compound	functional	remark	Young's modulus [GPa]
tantalum zirconium titanium oxide glass (Zr/(Ta+Zr+Ti) = 0.29, Ti/(Ta+Zr+Ti) = 0.15)	ML-r2SCAN+rVV10	a learned potential made the glass	106